At the ML-r2SCAN level, cubic Al₄GeAs₃ (No. 215) shows a reflectance (λ = 633 nm) of 19 %.
According to ML-r2SCAN, orthorhombic ZnNi₂Y₃ (No. 65) has a lowest plasmon energy of 13 eV.
According to ML-HSE06, tetragonal AlAcN₂ (No. 129) has a predicted Eg (direct) of 1.7 eV.
At the ML-r2SCAN level, tetragonal TcTl₈As₇S₃₂ (No. 82) shows an elastic modulus of 19 GPa.
At the ML-r2SCAN level, V5Co2Ir5 (Amm2) shows a Drude plasma energy (maximum over directions) of 2.9 eV.
At the ML-r2SCAN level, Mn5Pd6Zn (Immm) shows a Debye temperature θD from the average phonon frequency of 304 K.
At the ML-r2SCAN+U level, RhVMoO6 (P42nm) (at 300 K) shows an ω at 90% κph accumulation of 217 cm^-1.
At the ML-r2SCAN level, Mn12Bi2Fe7 (P-6) shows a lowest plasmon energy of 15 eV.
According to ML-r2SCAN, monoclinic CuIrSb₄ (No. 14) has a LSPR quality factor −ε′/ε″ (λ = 633 nm) of 0.0.
According to ML-r2SCAN with spin–orbit coupling, orthorhombic Cu₂RbNaBr₄ (No. 23) has a valence-band spin splitting of 0.2 meV.
At the ML-r2SCAN+U level, monoclinic VAl₃Pu₉Na₃K₁₂O₄₂ (No. 12) shows a highest magnetic moment on any atom of 2.1 μ_B.
At the ML-r2SCAN and HSE06 level, cubic CaRuSe₂O₆ (No. 199) shows a frequency of the most intense IR-active phonon of 663 cm^-1.
At the ML-r2SCAN level, Ca3LaGe4 (P4/mmm) shows a Pugh ratio (K/G) of 1.4.
At the ML-r2SCAN level, rhombohedral GaH₆As₃O₁₂ (No. 161) shows a square of the maximum thickness-mode electromechanical coupling factor of 3.5 %.
According to ML-HSE06, the (110) facet of cubic B₃Se₂SF₃ (No. 216) (from the bulk band edges) has an electron affinity (EA) of 3.0 eV.
At the ML-r2SCAN level, orthorhombic GaY₃S₂ (No. 71) shows a total solar absorptance of an opaque surface of 54 %.
According to ML-r2SCAN, orthorhombic FeSb₈Mo₃W₄ (No. 31) has a bulk resistivity × electron mean free path of 40 ×10⁻¹⁶ Ω m².
According to ML-r2SCAN, tetragonal Fe₂V₃ (No. 139) has an ε′(633 nm) of 3.
At the ML-r2SCAN+rVV10 level, amorphous Ti91Pd9 oxide (remark: a learned potential made the glass) shows a mean bond length of 1.96 Å.
According to ML-r2SCAN with spin–orbit coupling, rhombohedral K₂BaC₂O₆ (No. 166) has a valence-band spin splitting of 0.0 meV.
According to ML-r2SCAN, orthorhombic AlCu₉Y₂ (No. 65) has a CIE 1976 lightness of 84.
At the ML-r2SCAN+rVV10 level, tetragonal GaAuNi (No. 129) shows an energy of the lowest non-ferromagnetic order relative to the ferromagnetic state of -1 meV per magnetic atom.
According to ML-r2SCAN, La4NiZn3 (P4/mmm) has a speed of sound (longitudinal) of 3.5 km/s.
According to ML-r2SCAN, BaSnSe2F (P4/nmm) has a vm of 2.1 km/s.
At the ML-r2SCAN level, rhombohedral LaSnSe₂ (No. 166) shows a 11 component of the elastic stiffness tensor in Voigt notation of 71 GPa.
According to ML-r2SCAN, monoclinic Li₃NaK₂As₂O₈ (No. 4) (at 300 K) has a median lifetime of the phonons responsible for heat conduction of 3.3 ps.
At the ML-r2SCAN level, orthorhombic Ga₃Ir₃Y₂ (No. 47) shows a resistivity–mean free path product along the worst axis of 21 ×10⁻¹⁶ Ω m².
According to ML-r2SCAN, cubic Au₂HfAl (No. 225) has an Im ε_inter at ħω = 1.25 eV of 24.
At the ML-r2SCAN level, rhombohedral Ir₉Y₂La (No. 166) shows a vm of 2.3 km/s.
According to ML-r2SCAN+rVV10 shifted to the HSE06 gap, tetragonal TlRb₄Br₅ (No. 79) has a predicted excess of the optical onset over the energy gap of 0.03 eV.
At the ML-r2SCAN level, orthorhombic Ir₆RhTi₅ (No. 71) shows a reflectance (λ = 550 nm) of 58 %.
According to ML-r2SCAN+rVV10, La2Sc (C2/m) has a 66 component of the elastic stiffness tensor in Voigt notation of 21 GPa.